| crystal | symmetry | system | theory | remark | result |
|---|---|---|---|---|---|
| CsHgCl₃ | P3₂ | S(Cl) defect | an ML model of the study of a defect (r2SCAN+rVV10, against HSE06's band edges) | further charges may be stable | ΔH_f of the defect at E_F = E_VBM + E_g/2 in its most favorable growth limit 1.3 eV |
| Pm3̄m NiAl(110) on a P6₃cm GdInO₃(112̄0) substrate | - | - | ML-r2SCAN+rVV10 | this method failed a lab check | work of separation (WoS) 1.6 J/m² |
| LaInO3/BaTiO3 on AlInO3(001) | - | - | an ML model of a dielectric-dependent hybrid + SOC | this method failed a lab check | electron barrier from LaInO₃ into BaTiO₃ -1.7 eV |
| C2/c Ta₂O₅(110) grown on F4̄3m GaP(110) | - | - | ML-r2SCAN+rVV10 with HSE06 band edges | - | hole barrier from Ta₂O₅ into GaP -2.7 eV |
| Ta₃YCu₂ | P4mm | - | ML-DFT (r2SCAN) | - | predicted VBM–CBM gap 0.0 eV |
| non-crystalline GeSiAs (atomic ratio Ge:Si:As = 64:20:16) | - | - | an ML model of a learned potential | - | density (d) 4.6 g/cm^3 |
| CeMo2Si2C | P4/mmm | (001) surface | ML-DFT (r2SCAN) | - | WF 2.5 eV |
| (202̄3)-oriented Zr₂Ni₃Al surface | P6₃/mmc | - | an ML model of the study of adsorption in HSE06 (starting from r2SCAN's structures) | - | HSE06 adsorption energy of O -2.4 eV |
| Li₂KBiBr₆ | C2 | - | ML-hybrid DFT (HSE06) | - | predicted VBM–CBM gap 4.3 eV |
| InSiP₃ | Pnma | C(P) defect | ML-hybrid DFT (HSE06) | further charges may be stable | (0/−1) defect level above the top of the valence band 0.0 eV |
| a-GaTmO₃ deposited on GaN | - | - | ML-r2SCAN with hybrid band edges | a learned potential made the glass; this method failed a lab check; 4f levels left out | conduction band offset (barrier for electrons) 1.0 eV |
| Sr3Ti2In | P4/mmm | - | ML-DFT (r2SCAN) | - | G 17 GPa |
| (001)-oriented Hf₂AlSi₃ surface | P4mm | - | an ML model of the study of adsorption in HSE06+D4 (starting from r2SCAN's structures) | - | hydrogen adsorption energy E_ads at the HSE06-D4 level -0.4 eV |
| KCaAsS₄ | P2₁/m | evaluated at temperature T = 300 K | ML-r2SCAN+rVV10 | - | lattice thermal conductivity κ_l in the absence of isotopic disorder 0.8 W/m·K |
| MgFeGeO₄ | Imma | evaluated at temperature T = 300 K | ML-r2SCAN+U | - | lattice thermal conductivity κ_l in the absence of isotopic disorder 22 W/m·K |
| CsRh₃O₆ | Cmc2₁ | - | ML-DFT (r2SCAN) | - | formation enthalpy -1.0 eV per atom |
| film of TaGe₂ on β-Ga₂O₃(001) | - | - | ML-DFT (r2SCAN) | - | interfacial energy per unit area (γ_int) 1.4 J/m² |
| Sr2PdTiO6 | Fm-3m | at 300 K | ML-DFT (r2SCAN) | - | lattice thermal conductivity κ_l in the absence of isotopic disorder 7 W/m·K |
| Al₄Cu₃Mo₇Ir₇ | Pmm2 | - | ML-PBEsol + SOC | - | electron-phonon resistivity at 300 K 34 μΩ-cm |
| C₅H₄N₄O | P2₁/c | - | ML-HSEsol | - | static dielectric constant ε_0 4.1 |
| ZnGa₂O₄(001) (spinel type)/Mg(0001) interface | - | - | ML-r2SCAN+rVV10 with HSE06 band edges | - | electron injection barrier 0.1 eV |
| MoN on Si(001), with segregated As | - | - | ML-DFT (r2SCAN) | - | interfacial energy per unit area (γ_int) -2.6 J/m² |
| Cs7MgO24 | R3c | - | ML-r2SCAN, with HSE06's ε∞ | - | static dielectric constant ε_0 7 |
| La₃Al₂Ga₂Ge₆ | Amm2 | - | ML-DFT (r2SCAN) | - | plasma energy 3.7 eV |
| CaC2 | I4/mmm | interstitial Li | ML-hybrid DFT (HSE06) | further charges may be stable | (+1/0) defect level above the top of the valence band 2.8 eV |
| WS₂ monolayer/Td-MoTe₂ interface | - | - | ML-r2SCAN+rVV10 | - | work of separation without relaxation 0.3 J/m² |
| Y2Rh12Si7 | P-3 | - | ML-DFT (r2SCAN) | - | formation enthalpy -1.0 eV per atom |
| NaNiInO₃ | Imm2 | - | ML-DFT (r2SCAN) | - | average lattice thermal conductivity κ_L at room temperature without isotope scattering (Boltzmann transport equation, r2SCAN) 11 W/m·K |
| Ni12IrPt3 | P4/mmm | - | ML-DFT (r2SCAN) | - | plasma energy 5.3 eV |
| Na₂Tb₂SiGe₃O₁₂ | I4̄ | - | ML-r2SCAN and r2SCAN+rVV10 | - | optical permittivity ε_opt 3.2 |
| PaCa₆Pt | C2/c | V(Pa)[0] defect, Pa-rich growth conditions | ML-DFT (r2SCAN) | - | formation enthalpy 1.0 eV |
| Ca₈Ti₅Re₃O₂₄ | P1̄ | - | ML-r2SCAN+U | - | predicted VBM–CBM gap 0.6 eV |